Estimates, from a fitted model

Table. ML-estimated heat conductivity [W/(m K)].
CuZn2S4, 4.80
ZrTeS, 3.45
cesium rubidium hydride (Cs0.7Rb0.3H), 1.29
RuS1.94O0.06, 16.3
intermetallic KCdBi, 1.34
indium lanthanum selenide (InLa3Se6), 0.81
MgH2SeO4, 2.19
Mn0.97Fe0.02Mg0.005C0.97Ru0.03O3, 4.77
Na3VSe4, 0.84
GdB2Te4F, 2.00
CrSnTe3, 1.20
In1.96Ni3.04Fe0.06Se1.18S0.72, 8.5
KLaIr2O6, 2.92
ordered Mg2Si0.25Sn0.75, 3.84
holmium nickel oxide (Ho1.96Ni0.04O3), 7.1